At the ML-r2SCAN level, the (11-2) surface of HfAsN3 (space group P21/c) shows an ionisation energy of 5.83 eV.